Learned estimates of DFT results for known or invented materials (not calculations):

Task: estimate the ML-r2SCAN result for Ca₃Au₃In₈ [Immm, No. 71].
Answer: bandwidth of hyperbolic dispersion 0.00 eV

Task: estimate the ML-r2SCAN result for Zr₅AuCu₄ [P4/mmm, No. 123].
Answer: bandwidth of hyperbolic dispersion 0.00 eV

Task: estimate the ML-r2SCAN result for BaDy₂Mg₉ [R-3m, No. 166].
Answer: bandwidth of hyperbolic dispersion 0.00 eV

Task: estimate the ML-r2SCAN result for CdPd₈Sb₂ [Immm, No. 71].
Answer: bandwidth of hyperbolic dispersion 0.00 eV

Q: What does ML-r2SCAN give for Hf₈NiAgPd₇Pt₂ [P4/mmm, No. 123]?
A: The bandwidth of hyperbolic dispersion is 0.00 eV.

Task: estimate the ML-r2SCAN result for MnPdBe [P4/mmm, No. 123].
Answer: bandwidth of hyperbolic dispersion 0.00 eV

Q: What does ML-r2SCAN give for ZrNiMoP₁₆Pd [R3m, No. 160]?
A: The bandwidth of hyperbolic dispersion is 0.00 eV.

Q: What does ML-r2SCAN give for BaHf₄₂Al₁₅Zn₇Sn [P-1, No. 2]?
A: The bandwidth of hyperbolic dispersion is 0.00 eV.

Task: estimate the ML-r2SCAN result for GaIr2P [P6222].
Answer: bandwidth of hyperbolic dispersion 0.00 eV

Task: estimate the ML-r2SCAN result for YRhZn [P-62m, No. 189].
Answer: bandwidth of hyperbolic dispersion 0.00 eV

Task: estimate the ML-r2SCAN result for Y₃Zr₂Sc₄As₈ [P2/m, No. 10].
Answer: bandwidth of hyperbolic dispersion 0.00 eV

Q: What does ML-r2SCAN give for Pt₃Ge [Pmmn, No. 59]?
A: The bandwidth of hyperbolic dispersion is 0.00 eV.

Q: What does ML-r2SCAN+rVV10 give for SnTeO [Cmcm, No. 63]?
A: The bandwidth of hyperbolic dispersion is 0.67 eV.

Task: estimate the ML-r2SCAN result for Ta₅GaB₂ [I4/mcm, No. 140].
Answer: bandwidth of hyperbolic dispersion 0.00 eV

Task: estimate the ML-r2SCAN result for Ga7AgTe2 [I4/mmm].
Answer: bandwidth of hyperbolic dispersion 0.00 eV

Task: estimate the ML-r2SCAN result for Ta₃MoCo₂B₄ [Pmm2, No. 25].
Answer: bandwidth of hyperbolic dispersion 0.00 eV

Task: estimate the ML-r2SCAN result for Sc₈O₃Ge [R-3m, No. 166].
Answer: bandwidth of hyperbolic dispersion 0.00 eV

Q: What does ML-r2SCAN give for Rh₃AgSb₁₂ [Cmmm, No. 65]?
A: The bandwidth of hyperbolic dispersion is 0.00 eV.

Q: What does ML-r2SCAN give for Sc₆ZnFe₃Si [P3m1, No. 156]?
A: The bandwidth of hyperbolic dispersion is 0.00 eV.

Q: What does ML-r2SCAN give for Co2AgAl [P4/mmm]?
A: The bandwidth of hyperbolic dispersion is 0.00 eV.

Q: What does ML-r2SCAN give for Pt2SbAs [P21/m]?
A: The bandwidth of hyperbolic dispersion is 0.00 eV.

Q: What does ML-r2SCAN give for La5TiAs6 [C2/m]?
A: The bandwidth of hyperbolic dispersion is 0.00 eV.

Task: estimate the ML-r2SCAN result for Y₃Zn₃Si₂ [Cmcm, No. 63].
Answer: bandwidth of hyperbolic dispersion 0.00 eV

Task: estimate the ML-r2SCAN result for Zr₂₅In₂Sn₃Ru₂₀ [P4/mmm, No. 123].
Answer: bandwidth of hyperbolic dispersion 0.00 eV

Q: What does ML-r2SCAN give for YScMg₂ [P4/mmm, No. 123]?
A: The bandwidth of hyperbolic dispersion is 0.00 eV.

Task: estimate the ML-r2SCAN result for Ca4Br13N4 [Cmmm].
Answer: bandwidth of hyperbolic dispersion 0.93 eV

Q: What does ML-r2SCAN give for Y2InPdPt [Immm]?
A: The bandwidth of hyperbolic dispersion is 0.00 eV.

Task: estimate the ML-r2SCAN result for MnLa4Zr2 [P3m1].
Answer: bandwidth of hyperbolic dispersion 0.00 eV

Task: estimate the ML-r2SCAN result for Ca₄Zr₅Zn₅Cu₈ [Immm, No. 71].
Answer: bandwidth of hyperbolic dispersion 0.00 eV

Q: What does ML-r2SCAN give for Y₃IrPtAl₂Sn₂ [Amm2, No. 38]?
A: The bandwidth of hyperbolic dispersion is 0.00 eV.

Q: What does ML-r2SCAN give for La₂Ru₃PtGe₄ [P-4m2, No. 115]?
A: The bandwidth of hyperbolic dispersion is 0.00 eV.

Task: estimate the ML-r2SCAN+rVV10 result for BiMoS₃ [C222, No. 21].
Answer: bandwidth of hyperbolic dispersion 0.20 eV